ML-r2SCAN+rVV10 predicts that Cu$_{3}$TaTe$_{4}$(100)/MgO(100) (remark: this method failed a lab check) has a work of separation W$_{sep}$ of 0.60 J/m². ML-r2SCAN+rVV10 predicts that TaO$_{2}$(110)/PtIn$_{2}$(110) (remark: this method failed a lab check) has a work of separation W$_{sep}$ of 1.09 J/m². ML-r2SCAN+rVV10 predicts that RbSmSe$_{2}$(10$\bar{1}$4)/TeO$_{3}$(01$\bar{1}$2) (remark: this method failed a lab check) has a work of separation W$_{sep}$ of 1.62 J/m². ML-r2SCAN+rVV10 predicts that Fm-3m TiN(100) on Fm-3m Li2O(111) (remark: this method failed a lab check) has a work of separation W$_{sep}$ of 0.69 J/m². ML-r2SCAN+rVV10 predicts that ZnGeP$_{2}$(110)/Ba$_{4}$Ta$_{2}$O$_{9}$(0001) (remark: this method failed a lab check) has a work of separation W$_{sep}$ of 0.47 J/m². ML-r2SCAN+rVV10 predicts that body-centered cubic W(110)/Ba$_{3}$P$_{2}$O$_{8}$(0001) (remark: this method failed a lab check) has a work of separation W$_{sep}$ of 0.50 J/m². ML-r2SCAN+rVV10 gives Pbcm CaNb2O4(010) on Pmc21 AlGaN2(100) [wurtzite (11-20)] (remark: this method failed a lab check) a work of separation W$_{sep}$ of 1.23 J/m². ML-r2SCAN+rVV10 gives Bi(0001)/trigonal SiO$_{2}$(10$\bar{1}$0) (remark: this method failed a lab check) a work of separation W$_{sep}$ of 0.80 J/m². ML-r2SCAN+rVV10 predicts that IrO$_{2}$(110)/ScPtSb(110) (remark: this method failed a lab check) has a work of separation W$_{sep}$ of 2.75 J/m². ML-r2SCAN+rVV10 predicts that CdF$_{2}$(110)/PbSe(110) (remark: this method failed a lab check) has a work of separation W$_{sep}$ of 0.75 J/m². ML-r2SCAN+rVV10 predicts that P4/nmm PrOI(001) on Pca21 CoAsS(010) (remark: this method failed a lab check) has a work of separation W$_{sep}$ of 0.32 J/m². ML-r2SCAN+rVV10 predicts that Na(100)/CuAlS$_{2}$(110) (remark: this method failed a lab check) has a work of separation W$_{sep}$ of 0.80 J/m². ML-r2SCAN+rVV10 predicts that C2/m Nb2Se(001) on Pnma YScO3(100), fit 2 (remark: this method failed a lab check) has a work of separation W$_{sep}$ of 1.05 J/m². ML-r2SCAN+rVV10 gives P63/mmc Sr(0001) on C2/m CuAl(10-1), fit 2 (remark: this method failed a lab check) a work of separation W$_{sep}$ of 1.87 J/m². ML-r2SCAN+rVV10 gives P4/mbm Nb3Si2(100) on Pnnm FeAs2(101) (remark: this method failed a lab check) a work of separation W$_{sep}$ of 3.50 J/m². ML-r2SCAN+rVV10 gives SrAg$_{5}$(11$\bar{2}$1)/CoSi(100) (remark: this method failed a lab check) a work of separation W$_{sep}$ of 2.11 J/m². ML-r2SCAN+rVV10 gives TaTe$_{4}$(100)/CuAlTe$_{2}$(001) (remark: this method failed a lab check) a work of separation W$_{sep}$ of 0.43 J/m². ML-r2SCAN+rVV10 gives YBO$_{3}$(100)/Cu$_{3}$NbSe$_{4}$(110) (remark: this method failed a lab check) a work of separation W$_{sep}$ of 0.92 J/m². ML-r2SCAN+rVV10 predicts that TaC(100)/PbSe(110) (remark: this method failed a lab check) has a work of separation W$_{sep}$ of 0.82 J/m². ML-r2SCAN+rVV10 gives Sr$_{2}$NBr(10$\bar{1}$1)/SiC$_{2}$N$_{4}$(100) (remark: this method failed a lab check) a work of separation W$_{sep}$ of 1.03 J/m². ML-r2SCAN+rVV10 gives P4/nmm ThOSe(001) on I4mm Pb2ZrTiO6(110) [perovskite (100)] (remark: this method failed a lab check) a work of separation W$_{sep}$ of 0.65 J/m². ML-r2SCAN+rVV10 predicts that Sr$_{4}$As$_{2}$O(110)/YB$_{4}$(001), fit 3 (remark: this method failed a lab check) has a work of separation W$_{sep}$ of 1.97 J/m². ML-r2SCAN+rVV10 gives Sn(100)/YPt$_{2}$(111) (remark: this method failed a lab check) a work of separation W$_{sep}$ of 2.57 J/m². ML-r2SCAN+rVV10 predicts that Pm-3m FeCo(110) on Pmn21 Te2SO7(010) (remark: this method failed a lab check) has a work of separation W$_{sep}$ of 0.58 J/m².